Estimated by a model fitted to DFT

According to estimated hybrid DFT (HSE06), Pd on Si's site next to interstitial O in diamond cubic Si in Fd-3m has a binding energy (positive if they attract) (Pd_Si(0) + O_i(0) → Pd_Si–O_i(0)) of 0.57 eV.
According to ML-estimated hybrid DFT (HSE06), Nb on Y's site next to Te on O's site in cubic Y2O3 in Ia-3 (remark: shallow levels aren't counted) has a transition level above valence band (0/-1) of 5.32 eV.